compound, symmetry, system, functional, result
NaH2PO4·H2O, Pna2_1, -, ML-r2SCAN, r2SCAN-BTE orientationally averaged lattice thermal conductivity at 300 K in the isotopically pure limit 1.53 W/m-K
MgPdF4, Cmmm, evaluated at temperature T = 300 K, ML-r²SCAN+U, isotopically pure lattice thermal conductivity 13.2 W/m-K
ThZrO4, Pmma, temperature: 300, ML-r2SCAN, r2SCAN-BTE orientationally averaged lattice thermal conductivity at 300 K in the isotopically pure limit 7.1 W/m-K
KCuHfSe3, Pnma, evaluated at temperature T = 300 K, ML-r2SCAN, isotopically pure lattice thermal conductivity 1.36 W/m-K
SrZr4(AsO4)6, R-3, at 300 K, ML-r2SCAN, isotopically pure lattice thermal conductivity 0.85 W/m-K
Sr2Co(OH)6, P2_1/c, evaluated at temperature T = 300 K, ML-r²SCAN+U, isotopically pure lattice thermal conductivity 1.74 W/m-K
Na2GaAlSn4, P2_1, evaluated at temperature T = 300 K, ML-r2SCAN, isotopically pure lattice thermal conductivity 1.19 W/m-K
Tb2MgGeO6, R-3, -, ML-r2SCAN, r2SCAN-BTE orientationally averaged lattice thermal conductivity at 300 K in the isotopically pure limit 3.00 W/m-K